Surrogate-model predictions

| Compound | Space group | System | Method | Remark | Result |
|---|---|---|---|---|---|
| zinc-blende InP | F-43m | W occupying one In site paired with the Cl_i defect at nearest-neighbour distance | ML-HSE06 | - | binding energy (positive if they attract) (W_In(+1) + Cl_i(+1) → W_In–Cl_i(+2)) 0.79 eV |
| SnO2 | - | interstitial Sc atom with charge +3, rutile | surrogate HSE06 | - | rate-limiting migration barrier 0.6 eV |
| C | Fd-3m | B in place of one C atom next to Ba in place of one C atom | ML-estimated HSE06 | - | complex binding energy with E_F at the conduction band's bottom -2.82 eV |
| β-Ga2O3 | - | sulfur at an oxygen site beside a manganese atom occupying a gallium site | ML-HSE06 | shallow levels aren't counted | transition level below conduction band (0/-1) 1.32 eV |